Machine-learning estimates, not calculations

Task: estimate the ML-predicted HSE result for the Ni(i)-Sr(Hf) complex in ferroelectric orthorhombic HfO2.
Answer: binding energy of the complex for neutral defects (> 0 is attractive) 4.44 eV

Task: estimate the surrogate HSE result for the Cu(i)-Ag(Si) complex in zinc blende SiC.
Answer: binding energy of the complex for (Ag(Si)–Cu(i))′′ from Ag(Si)′′′ + Cu(i)• (> 0 is attractive) 2.16 eV

Q: What does estimated HSE give for the Si(Al)-Nb(Al) complex in theta-Al2O3?
A: The binding energy of the complex for (Nb(Al)–Si(Al))• from Nb(Al)× + Si(Al)• (> 0 is attractive) is 0.18 eV.

Task: estimate the ML-predicted HSE result for Mg on Ga's site next to interstitial Co in wurtzite GaN (space group P63mc) (remark: shallow levels aren't counted).
Answer: transition level ε(0/1+) measured from the VBM 1.94 eV